A fitted model's guesses for real and hypothetical materials (not simulated directly).

Mo in Al at 700 K by ML-r2SCAN -> Gibbs energy of GB segregation -0.3 eV
Pt(Zr) alloy at 450 K by ML-r2SCAN -> Gibbs energy of GB segregation -0.2 eV
Au(Ta) alloy at 650 K by ML-r2SCAN -> Gibbs energy of GB segregation -0.2 eV
Al(P) alloy at 400 K by ML-r2SCAN -> Gibbs energy of GB segregation -0.6 eV
La in Al at 500 K by ML-r2SCAN -> Gibbs energy of GB segregation -1.8 eV
Cu(Ba) alloy at 750 K by ML-r2SCAN -> Gibbs energy of GB segregation -2.3 eV
Ti(Sb) alloy at 600 K by ML-r2SCAN -> Gibbs energy of GB segregation -0.3 eV
Rh(Be) alloy at 550 K by ML-r2SCAN -> Gibbs energy of GB segregation -0.6 eV
Ba in Mo at 750 K by ML-r2SCAN -> Gibbs energy of GB segregation -2.5 eV
Pt(P) alloy at 600 K by ML-r2SCAN -> Gibbs energy of GB segregation -1.4 eV
Ti(In) alloy at 800 K by ML-r2SCAN -> Gibbs energy of GB segregation -0.2 eV
Al(B) alloy at 700 K by ML-r2SCAN -> Gibbs energy of GB segregation -0.8 eV
Mo(Al) alloy at 400 K by ML-r2SCAN -> Gibbs energy of GB segregation -0.3 eV
Cu(Mg) alloy at 900 K by ML-r2SCAN -> Gibbs energy of GB segregation -0.4 eV
Co(Tl) alloy at 400 K by ML-r2SCAN -> Gibbs energy of GB segregation -0.9 eV
Ag(F) alloy at 400 K by ML-r2SCAN -> Gibbs energy of GB segregation -0.7 eV
Rh(Pb) alloy at 700 K by ML-r2SCAN -> Gibbs energy of GB segregation -0.9 eV
Rh(Li) alloy at 400 K by ML-r2SCAN -> Gibbs energy of GB segregation -0.3 eV
Ir(Te) alloy at 900 K by ML-r2SCAN -> Gibbs energy of GB segregation -1.3 eV
Ni(Ge) alloy at 650 K by ML-r2SCAN -> Gibbs energy of GB segregation -0.4 eV
Pt(F) alloy at 500 K by ML-r2SCAN -> Gibbs energy of GB segregation -0.7 eV
Ir(H) alloy at 600 K by ML-r2SCAN -> Gibbs energy of GB segregation -0.6 eV
Ti(Sr) alloy at 550 K by ML-r2SCAN -> Gibbs energy of GB segregation -0.5 eV
Ag(H) alloy at 600 K by ML-r2SCAN -> Gibbs energy of GB segregation 0.0 eV
Cu(Ti) alloy at 750 K by ML-r2SCAN -> Gibbs energy of GB segregation -0.4 eV
Cu(Bi) alloy at 750 K by ML-r2SCAN -> Gibbs energy of GB segregation -1.0 eV
Ta(Rh) alloy at 850 K by ML-r2SCAN -> Gibbs energy of GB segregation -0.6 eV
Rh(Hg) alloy at 650 K by ML-r2SCAN -> Gibbs energy of GB segregation -0.7 eV
Pt(Mg) alloy at 650 K by ML-r2SCAN -> Gibbs energy of GB segregation 0.0 eV
Ni(Mg) alloy at 800 K by ML-r2SCAN -> Gibbs energy of GB segregation -0.5 eV
Co(Ge) alloy at 550 K by ML-r2SCAN -> Gibbs energy of GB segregation -0.3 eV
Al(Nb) alloy at 700 K by ML-r2SCAN -> Gibbs energy of GB segregation -0.4 eV